Values estimated by a neural network for known or invented materials:

Compound	Method	Remark	Estimated optical band gap (Tauc) [eV]
Si0.67Hf0.33ON0.67 glass	ML-r2SCAN with HSE06's shift	a learned potential made the glass; this method failed a lab check	4.25